Estimates, from a fitted model

Columns: ML-estimated C11 [GPa]; ML-estimated bulk modulus B [GPa]; ML-estimated room-temperature thermal conductivity [W/(cm K)]
AgCdF3 = 120, 72, 0.0165
Cs2ScNi2F9 = 100, 47.3, 0.0160
Mg2SmAsO6 = 220, 125, 0.0350
CrCl6 = 14, 9.5, 0.0127
Hf0.21Ti0.79Se2 = 120, 40.1, 0.0264
K3Au2Br9 = 19, 13.4, 0.00468
PbBe0.88Ta0.12O3 = 190, 115, 0.0320
SmS0.2Te0.8 = 100, 49.1, 0.0257
Mn0.21Fe0.79 = 200, 139, 0.255
Zn0.74Fe0.18Mg0.0752Na0.0048Al1.99O4 = 290, 211, 0.075
Nd0.68Ho0.32 = 61, 36.2, 0.094
Ta0.9Nb0.1Ge = 310, 181, 0.106
Mg2FeGa = 110, 73, 0.127
Mg3Ga2Si3O12 = 280, 163, 0.0399
HgSe0.54S0.46 = 72, 54, 0.0085
MnSi2 = 330, 152, 0.103
Gd1.4Ga6.6O12 = 220, 158, 0.0447
La2Pd2O7 = 230, 157, 0.0435
LaCo4Sb12 = 180, 92, 0.0367
MgGaN2 = 270, 156, 0.254
VAl = 190, 134, 0.437
SrLa2F8 = 140, 84, 0.0239
Gd2Mg3Si3O12 (Ia-3d) = 240, 138, 0.0341
GdNi2Au2C = 200, 143, 0.132
BiP2 = 110, 45.0, 0.0355
Tl2Ga2Te3As2S8 = 41, 22.9, 0.0068
F2 = 6.3, 4.01, 0.0233
Cd2Si = 110, 63, 0.074
Al0.792Ge0.008Co6.32W0.88 = 280, 209, 0.206
Rb2SeBr6 = 22, 16.1, 0.0056
LiBrO3 = 67, 30.4, 0.0143